Surrogate-model predictions

ML-r2SCAN+rVV10 gives Zn (0001) [P6_3/mmc]/ScNiBi (110) [F-43m] (remark: this method failed a lab check: work of separation) a work of separation of 1.54 J/m^2.

ML-r2SCAN+rVV10 gives BiOI (001) [P4/nmm]/BaMoO4 (001) [I4_1/a] a work of separation of 0.32 J/m^2.

ML-r2SCAN+rVV10 gives C2/m Sr2Ru3O10(100) on P6422 TaSi2(0001) a work of separation of 2.6 J/m^2.

ML-r2SCAN+rVV10 gives TiSi (210) [Pnma]/TmIn3 (110) [Pm-3m] a work of separation of 1.88 J/m^2.